{"formula": "tetragonal BaTe3", "sg": "P-421m", "case": "substitutional Sb impurity at the Te site", "xc": "ML-DFT-HSE06", "remark": "further charges may be stable", "trap level E_t − E_v (0/-) [eV]": 0.58}
{"formula": "amorphous In81Hf19 oxide", "xc": "ML-r²SCAN+rVV10", "remark": "a learned potential made the glass", "E [GPa]": 113}
{"formula": "TaRu contact to Si(111)", "xc": "ML-DFT-r2SCAN", "areal energy density of the interface [J m-2]": -0.21}
{"formula": "hexagonal MgSe", "sg": "P63mc", "case": "(10-10) facet", "xc": "ML-r²SCAN+rVV10", "E_vac − E_VBM [eV]": 6.46}